Learned estimates of DFT results for known or invented materials:

We ran ML-r2SCAN on largely disordered CuZr in contact with a-Al2O3, interfacial oxygen 2 nm⁻² (remark: a learned potential made the glass) and found that its unrelaxed W_sep is 3.47 J/m2.
We ran ML-DD-RSH-CAM on Vac_S in orthorhombic In5As3S3 (Pmm2) (remark: further charges may be stable) and found that its acceptor ionization energy (0/-) is 1.48 eV.